Estimates, from a fitted model

For each compound: ML-estimated low-frequency dielectric constant; ML-estimated high-frequency dielectric constant; ML-estimated volume modulus [GPa]; ML-estimated band gap energy [electron volts]
SrNi3Ge4O12 10.5 3.60 156 3.5
Ag2Se2O7 8.6 3.42 46.0 2.8
Ho2WO6 17.5 4.27 162 3.9
SrO$_{0.6}$Se$_{0.4}$ 11.4 4.10 65 3.8
Ni$_3$SO$_6$ 7.1 3.50 117 4.0
Mn$_3$Nb$_2$O$_9$ 20.2 5.4 158 2.1
Mn$_{0.5}$Co$_{0.5}$Br$_{3.1}$ 6.7 5.3 15.5 2.0
InBiCl$_6$ 9.2 3.75 14.8 3.3
LaTeBr (R$\bar{3}$m, rhombohedral) 13.1 6.0 31.1 2.4
Ba$_3$LaSb$_3$O$_{12}$ 16.6 3.75 117 3.8
Sr$_4$RhSbO$_8$ 12.7 4.11 124 2.1
GdTiSbO6 (Pnma) 21.5 4.35 148 3.4
Gd$_2$MnFeO$_6$ 21.5 5.5 169 1.2
KGdNb$_2$O$_7$ 46.6 4.28 94 3.6
Sn$_3$Ca$_2$Ta$_4$O$_{15}$ 57 5.2 101 3.2
BaNd$_2$Sc$_2$O$_7$ 25.1 4.28 142 5.0
Sr$_2$Ca(ClS)$_2$ 9.4 3.72 44.9 4.4
Nd$_{0.12}$Gd$_{0.88}$AlO$_3$ 19.0 4.03 199 7.0
P0.8Mo0.2O2 6.6 2.97 29.7 3.2
Ba$_2$LuTaSe$_6$ 28.4 7.8 55 1.2
Lu$_2$(SeS$_4$)$_3$ 8.8 5.7 19.3 2.1
CdAs$_2$H$_6$O$_7$ 6.6 2.87 31.7 4.8
SrSiTeO$_6$ 8.7 2.97 110 4.9
Sr$_2$NdNbO$_6$ (C2/m, monoclinic) 31.8 4.30 134 3.9
LaCu$_3$(OH)$_6$Br$_3$ 7.6 3.54 39.5 2.5
RbV3Te2O12 24.9 4.66 49.4 2.5
Ba4BiAsO8 19.2 3.86 69 3.2
Sr$_5$Ta$_{3.11}$Nb$_{0.89}$O$_{15}$ 33.5 4.16 128 4.2
Na1.7Ag0.3MoO4 7.4 3.16 48.0 3.4
La$_2$Si$_3$O$_9$ 9.8 3.07 83 6.7
Ba$_2$Gd$_{0.05}$Y$_{0.95}$NbCe$_{0.016}$O$_{6.032}$ 42.5 4.49 146 3.9
DyRhO$_3$ 14.5 6.7 200 1.8